Machine-learning estimates, not calculations

When SiC (110) (zinc blende structure) with an Al (001) overlayer is calculated with ML-r²SCAN+rVV10 (remark: this method failed its lab check), the work of separation is 2.58 J/m². When Mo (100) grown on ScSb (100) is calculated with ML-r²SCAN+rVV10, the work of separation is 2.69 J/m². We ran ML-r²SCAN+rVV10 on Ti$_2$GaN (0001) grown on Nb$_3$Sn (110) and found that its work of separation is 4.1 J/m². We ran ML-r²SCAN+rVV10 on F-43m GaP(100) on I-4 Cu2ZnSnSe4(100) and found that its work of separation is 2.01 J/m². When BaZrO$_3$ (100) grown on AgSbF$_6$ (100) is calculated with ML-r²SCAN+rVV10, the work of separation is 1.1 J/m². When CaSO$_4$ (010) grown on RbHoO$_2$ (0001) is calculated with ML-r²SCAN+rVV10, the work of separation is 0.19 J/m². When Pnma HfSi(001) on P-6m2 WC(11-20) is calculated with ML-r²SCAN+rVV10, the work of separation is 3.51 J/m². We ran ML-r²SCAN+rVV10 on RbTmS$_2$ (10$\bar{1}$4) grown on Ge$_2$ON$_2$ (110) and found that its work of separation is 1.09 J/m². We ran ML-r²SCAN+rVV10 on InAs (110) grown on ScNiBi (110) and found that its work of separation is 1.83 J/m². When ThTe (110) grown on Ag$_3$Sn (100) is calculated with ML-r²SCAN+rVV10, the work of separation is 1.52 J/m². When Cmcm SrSn(001) on Immm RbO(001) is calculated with ML-r²SCAN+rVV10 (remark: this method failed a lab check: work of separation), the work of separation is 0.27 J/m². When TbN (100) grown on MgWO$_4$ (110) is calculated with ML-r²SCAN+rVV10, the work of separation is 1.3 J/m². We ran ML-r²SCAN+rVV10 on YbSi$_2$ (10$\bar{1}$1) grown on TmNiSb (110) (remark: this method failed a lab check: work of separation) and found that its work of separation is 1.93 J/m². We ran ML-r²SCAN+rVV10 on fcc Co (111) grown on YSb (100) and found that its work of separation is 2.35 J/m². When NbC (100) grown on BaAgSb (0001) is calculated with ML-r²SCAN+rVV10 (remark: this method failed a lab check: work of separation), the work of separation is 0.53 J/m². We ran ML-r²SCAN+rVV10 on Nb$_2$AlC (0001) grown on Hf$_3$Si$_2$ (111) and found that its work of separation is 4.19 J/m². We ran ML-r²SCAN+rVV10 on NiAl(110) on ZrO2(001) (baddeleyite structure) (remark: this method failed a lab check: a work of adhesion's change between two substrates) and found that its work of separation is 1.26 J/m². When In(101) on OsO2(110) (rutile structure) is calculated with ML-r²SCAN+rVV10 (remark: this method has passed no lab check, and failed one on pairs that react), the work of separation is 1.74 J/m². When HoHg (100) grown on Zr$_3$GeO$_8$ (101) is calculated with ML-r²SCAN+rVV10 (remark: this method failed a lab check: work of separation), the work of separation is 2.82 J/m². We ran ML-r²SCAN+rVV10 on Pt$_2$B (10$\bar{1}$0) grown on V (110) and found that its work of separation is 5.47 J/m². We ran ML-r²SCAN+rVV10 on MoB$_2$ (01$\bar{1}$2) (rhombohedral MoB$_2$ structure) with a CuPd (110) overlayer (remark: this method has passed no lab check, and failed one on pairs that react) and found that its work of separation is 3.49 J/m². We ran ML-r²SCAN+rVV10 on Pnma CaTiO3(010) on Fm-3m CaO(100) and found that its work of separation is 1.08 J/m². When Pm-3m HoRh(100) on I4/mmm In(101) is calculated with ML-r²SCAN+rVV10, the work of separation is 3.08 J/m². When Nb$_3$Te$_4$ (10$\bar{1}$0) grown on SrZn$_2$As$_2$ (0001) is calculated with ML-r²SCAN+rVV10 (remark: this method failed a lab check: work of separation), the work of separation is 0.95 J/m².